Estimated by a model fitted to DFT

- monoclinic ZrO2 (space group P21/c), La_Zr-V_Zr pair: ML-HSE06 (remark: shallow levels aren't counted) ε(-1/-3) referenced to the valence band edge 2.13 eV
- β-Si3N4 (space group P63/m), La_Si-Zr_Si complex: estimated HSE06 binding energy (attraction positive) for La_Si(0) + Zr_Si(0) → La_Si–Zr_Si(0) 0.36 eV
- wurtzite GaN, first-neighbour pair formed by W at a site normally held by Ga and substitutional Si on the N site: estimated HSE06 Fermi-level-dependent binding energy at the conduction band's bottom 1.09 eV
- Ru (space group P63/mmc), Ru-site W with an adjacent Ru vacancy, hcp: ML-estimated r2SCAN long-range migration barrier 2.43 eV
- rhombohedral LaAlO3, As_Al-Ga_La pair: ML-HSE06 neutral binding energy 0.45 eV
- 4H-SiC, F_Si–V_Si complex with charge -2: ML-r2SCAN long-range migration barrier 5.31 eV
- c-Si, Mg at a site normally held by Si with the Cu_i defect as its nearest neighbour: ML-estimated HSE06 binding energy associated with Mg_Si(-2) + Cu_i(+1) → Mg_Si–Cu_i(-1) 1.28 eV
- MgO (space group Fm-3m), Ca on Mg's site next to Na on Mg's site: ML-estimated HSE06 pair binding energy at total charge -1 -0.03 eV